Estimated by a model fitted to DFT

Formula  Theory  Remark  Result
YScO₃(100) with a LiGa(110) overlayer  ML-r2SCAN+rVV10  this method failed a lab check: work of separation  work of separation per unit area 1.06 J/m²
R-3m Sb2Te2Se(0001) on Pnma GeS(001)  ML-r2SCAN+rVV10  -  work of separation per unit area 0.23 J/m²
Ru(0001)/CdF₂(110) stack  ML-r2SCAN+rVV10  this method failed a lab check: a work of adhesion's change between two substrates  interface separation energy 1.41 J/m²
ferroelectric orthorhombic ZrO₂(210) with a LuNbO₄(110) overlayer  ML-r2SCAN+rVV10  -  work of separation per unit area 1.95 J/m²
SrZnF₄(112) with a PtTe(0001) overlayer  ML-r2SCAN+rVV10  this method failed a lab check: work of separation  work of separation per unit area 0.31 J/m²
P63/mmc Be(0001) on Pnma HfSi(001)  ML-r2SCAN+rVV10  -  work of separation per unit area 2.8 J/m²
AuSn₄(001) with an In(101) overlayer  ML-r2SCAN+rVV10  -  work of separation per unit area 1.02 J/m²
Pm-3m HoRh(100) on I41/amd Mo2N(001)  ML-r2SCAN+rVV10  -  work of separation per unit area 3.62 J/m²
RbLuS₂(101̄4) with a Pt₂Si(100) overlayer  ML-r2SCAN+rVV10  this method failed a lab check: work of separation  work of separation per unit area 0.94 J/m²
TiO₂(112) [I4₁/amd] with a Rh(111) overlayer  ML-r2SCAN+rVV10  this method failed a lab check: work of separation  work of separation per unit area 1.05 J/m²
CaF₂(111) with an Au₂O₃(100) overlayer  ML-r2SCAN+rVV10  -  work of separation per unit area 0.42 J/m²
Pnma SrRuO3(010) on P21/m HfTe3(001)  ML-r2SCAN+rVV10  -  work of separation per unit area 0.91 J/m²